Estimated by a model fitted to DFT

| formula | symmetry | case | functional | result |
|---|---|---|---|---|
| 4H-SiC | - | Na_C-Ni_i pair | ML-HSE06 | binding energy (positive if they attract) (Na_C(+1) + Ni_i(+1) → Na_C–Ni_i(+2)) 1.31 eV |
| monoclinic ZrO2 | P21/c | nearest-neighbor pair of a Cr interstitial and Ta substituting for Zr | ML-predicted HSE06 | binding energy (Fermi level at the conduction band's bottom) 0.5 eV |
| cubic BN | - | Ba_B-H_i pair | ML-predicted HSE06 | neutral binding energy 4.65 eV |
| wurtzite GaN | - | F on N's site next to interstitial Be | ML-HSE06 | reaction energy gain for F_N(0) + Be_i(+2) → F_N–Be_i(+2) 0.7 eV |
| β-Ga2O3 | C2/m | nearest-neighbour configuration of the Ge_Ga substitutional defect and substitutional Ag on the Ga site | estimated HSE06 | binding energy for Ag_Ga(+1) + Ge_Ga(+1) → Ag_Ga–Ge_Ga(+2) -0.13 eV |
| monoclinic HfO2 | - | Nb on Hf's site next to interstitial Co | estimated HSE06 | fixed-charge binding energy for Nb_Hf(-1) + Co_i(0) → Nb_Hf–Co_i(-1) 0.41 eV |
| silicon | - | Fe_i interstitial next to an extra, interstitial Mn atom | ML-predicted HSE06 | neutral complex dissociation energy 0.57 eV |